Every entry in this file is a machine-learned estimate of what the listed functional would return, not a calculated or measured result. Some random noise has been added.

Turning to TiN(001) bonded to LaAlO3(11-20) (rhombohedral perovskite structure) with B at a dose of 6.2e14 cm^-2 in between (remark: this method failed a lab check: a work of adhesion's change between two substrates), the surrogate r2SCAN+rVV10 relaxed work of separation (cost per unit area of detaching the film, with the impurity on the more favourable face) amounts to 1.4 J/m2.
System: BAs in which a single B vacancy has captured one Cu atom in an interstitial position; functional: surrogate HSE06; binding energy (energy released when two neutral defects form a neutral pair): 4.0 eV.
This section concerns the nearest-neighbour configuration of a single In vacancy and substitutional Ta on the In site in crystalline InGaZnO4, with Ga and Zn ordered in rows (remark: all defects neutral), whose defect-defect binding energy in surrogate HSE06 is 4.3 eV.
For an extra Li atom between lattice sites at an interface site in the HfGe/Si(111) stack (remark: an idealized interface), the dopant segregation energy at the surrogate r2SCAN level of theory is -0.4 eV.
